Predictions of a model fitted to DFT for real and hypothetical materials (not first-principles results).

Compound  Space group  Theory  Remark  Log moment slope with log volume
Mn1 Se1 Te1  F4̄3m, cubic  ML-r²SCAN  -  0.54
Al3 Fe1 Ir4 Ti2  P4̄m2, tetragonal  ML-r²SCAN  -  1.03
As1 Co4 Ge3 La2  P4mm, tetragonal  ML-r²SCAN  -  1.33
Co5 Mn1 Ru4  P4/mmm, tetragonal  ML-r²SCAN  -  1.11
Ag1 Ni2 Pd9 Te2  P4/mmm, tetragonal  ML-r²SCAN  -  0.61
Ni3 Se4 Te2  P3m1, trigonal  ML-r2SCAN+rVV10  -  2.22
Fe2 Mn3 O24 Sn1 V6  P1, triclinic  ML-r2SCAN+U  -  0.10
As1 Cr1 Nb1 O6  P4₂nm, tetragonal  ML-r2SCAN+U  -  0.24
As2 Mn2 O12 Rh1 Ru1  P3̄1c, trigonal  ML-r2SCAN+U  -  0.41
Zr6CsNi  I4/mmm  ML-r²SCAN  -  3.13
C3 Cr4 Nb2  P3̄m1, trigonal  ML-r²SCAN  -  3.10
SrVSi3  P63/mmc  ML-r²SCAN  -  6.27
Cr1 Fe4 Mn3  P4/mmm, tetragonal  ML-r²SCAN  -  0.89
Li5 Ni1 O4  Aea2, orthorhombic  ML-r2SCAN+U  -  0.15
Nb2 Ni3 Pt3  Pmmm, orthorhombic  ML-r²SCAN  -  6.43
C1 Cr2 Dy2 Fe30 Ge4  C2/m, monoclinic  ML-r²SCAN  4f moments left out  0.82
Ni1 Se3 Y4  Cmmm, orthorhombic  ML-r²SCAN  -  2.78
MnAsO₄ (manganese(III) arsenate)  I4₁md, tetragonal  ML-r2SCAN+U  -  0.36
Al1 Cu2 Mg2 O7 Y1  Ima2, orthorhombic  ML-r²SCAN  -  0.15
Mn5 Mo3 Sc8 Ta10 Y4  R3m, rhombohedral  ML-r²SCAN  -  1.63
F2 Ni1 O6 Te2  P1̄, triclinic  ML-r2SCAN+rVV10  -  -0.04
Fe3 H1 K3 Na2 O21 P6  P2₁/c, monoclinic  ML-r²SCAN  -  0.01
Mo2 Se1 Sn3 Ti3  P4/mmm, tetragonal  ML-r²SCAN  -  5.90
Na2Mn(SO4)F3  P-1  ML-r2SCAN+U  -  0.06